Calculated results with some random noise added

We ran approximate hybrid DFT (HSE06) on Zr replacing Al neighboring Zr replacing Al in alpha-Al2O3 in R-3c and found that its (-/2-) defect level above the top of the valence band is 7.93 eV.
We ran approximate hybrid DFT (HSE06) on interstitial O neighboring S replacing O in monoclinic HfO2 in P21/c (remark: S_O–O_i(+2) has rearranged away from the named sites) and found that its pair binding energy (positive = bound) for (S_O-O_i)^{2+} from S_O^{2+} + O_i^{0} is 3.45 eV.
When interstitial Si neighboring an In substitutional in Si-I is calculated with approximate hybrid DFT (HSE06), the (+/0) defect level above the top of the valence band is 0.89 eV.
When P replacing N neighboring Mn replacing Ga in α-GaN is calculated with approximate hybrid DFT (HSE06), the (2+/+) defect level above the top of the valence band is 0.43 eV.